Surrogate-model predictions

Calculations on the first-neighbour pair formed by Lu occupying one Hf site and the I_O substitutional defect in polar orthorhombic HfO2 (Pca21) with surrogate HSE06 (remark: shallow levels aren't counted) yield a depth of the +2/0 level below the CBM of 4.84 eV. Calculations on the Cr_i-O_i complex in anatase (TiO2) with surrogate HSE06 (remark: shallow levels aren't counted) yield a distance of the +2/0 level below the conduction band of 1.07 eV. Calculations on a Pt atom occupying a Si site next to a H atom at an interstitial site in zinc-blende SiGe (an ordered alloy) with ML-HSE06 (remark: shallow levels aren't counted) yield an energy of the +1/0 transition below the conduction band bottom of 0.85 eV. Calculations on a nearest-neighbor pair of a cobalt interstitial and chlorine substituting for oxygen in θ-Al2O3 (C2/m) with ML-predicted HSE06 (remark: shallow levels aren't counted) yield a +2/+1 transition level relative to the CBM (downward) of 1.79 eV. Calculations on a nearest-neighbor pair of Cu replacing a Zn atom and a Cu atom occupying a Zn site in wurtzite ZnO with estimated HSE06 (remark: shallow levels aren't counted) yield a transition level below conduction band (+1/0) of 2.3 eV. Calculations on the nearest-neighbour pair of one Si atom in place of a host Ge atom and S occupying one O site in quartz-type GeO2 with ML-estimated HSE06 (remark: shallow levels aren't counted) yield a +1/0 transition level relative to the CBM (downward) of 3.72 eV. With ML-HSE06, we obtain for a nearest-neighbor pair of a nitrogen interstitial and arsenic in place of one nitrogen atom in wurtzite AlN (P63mc) (remark: shallow levels aren't counted) a transition level below conduction band (-1/-3) of 0.65 eV. With ML-estimated HSE06, we obtain for Sc substituting for Sn paired with substitutional Ta on the Sn site at nearest-neighbour distance in rutile SnO2 (P42/mnm) (remark: shallow levels aren't counted) a +1/0 transition level relative to the CBM (downward) of 2.42 eV.